{"compound": "Ni3Zn3Al2O16", "space_group": "Cm", "method": "ML-HSE", "predicted bandgap energy [eV]": 2.15}
{"compound": "Sr2Cu2In15", "space_group": "R-3m", "system": "Cu and In on each other's sites, charge: 0", "method": "ML-r²SCAN", "close anti-site pair energy [eV]": 0.23}
{"compound": "a-Ca30.9Al11.1B8.6O27.2N22.2", "method": "ML-r²SCAN", "remark": "a learned potential made the glass", "zero-frequency dielectric constant": 12.6}
{"compound": "Yb2RuH6", "space_group": "Fm-3m", "method": "ML-r²SCAN", "formation enthalpy [eV/atom]": -0.70}